# Values estimated by a neural network for real and hypothetical materials

Zr4Tl4C3(10-14) [R-3m] was studied in ML-r2SCAN, where its E_surf equals 1.11 J m-2.
Within ML-r2SCAN, the (001) surface of SrGaAlSiO6 [P21/c] is found to have an E_surf of 1.12 J m-2.